{"compound": "CaLu3Fe8Ge5C3", "space_group": "C2/m", "method": "ML-r²SCAN, quasi-harmonic to first order", "mean linear thermal expansion at 300 K by r2SCAN [10⁻⁶/K]": 10}
{"compound": "triclinic Si2Ag4PbO8", "space_group": "P-1", "method": "ML-r2SCAN", "mean linear thermal expansion at 300 K [ppm/K]": 11}
{"compound": "cubic RuSi", "space_group": "P213", "method": "ML-r2SCAN", "mean linear thermal expansion at 300 K [ppm/K]": 6}
{"compound": "orthorhombic Bi13Ag3", "space_group": "Amm2", "method": "ML-r²SCAN, quasi-harmonic to first order", "mean linear thermal expansion at 300 K by r2SCAN [10⁻⁶/K]": 18}
{"compound": "HgBeS2", "space_group": "I-42d", "method": "ML-r²SCAN, quasi-harmonic to first order", "mean linear thermal expansion at 300 K by r2SCAN [10⁻⁶/K]": 8}
{"compound": "hexagonal Fe3Co3Si4N2", "space_group": "P6422", "method": "ML-r2SCAN", "mean linear thermal expansion at 300 K [ppm/K]": 9}
{"compound": "triclinic Ba9Y3Ga3IrO20", "space_group": "P1", "method": "ML-r2SCAN", "mean linear thermal expansion at 300 K [ppm/K]": 11}
{"compound": "Gd15BiO24", "space_group": "R3", "method": "ML-r²SCAN, quasi-harmonic to first order", "mean linear thermal expansion at 300 K by r2SCAN [10⁻⁶/K]": 7}
{"compound": "cubic ordered Al0.125In0.875", "space_group": "Im-3m", "method": "ML-r2SCAN", "mean linear thermal expansion at 300 K [ppm/K]": 25}
{"compound": "cubic FeCo4Al3", "space_group": "Im-3m", "method": "ML-r²SCAN, quasi-harmonic to first order", "mean linear thermal expansion at 300 K by r2SCAN [10⁻⁶/K]": 10}
{"compound": "cubic Ti6Sn2GeF3", "space_group": "Pm-3m", "method": "ML-r2SCAN", "mean linear thermal expansion at 300 K [ppm/K]": 13}
{"compound": "trigonal MgMn2As2", "space_group": "P-3m1", "method": "ML-r²SCAN, quasi-harmonic to first order", "mean linear thermal expansion at 300 K by r2SCAN [10⁻⁶/K]": 15}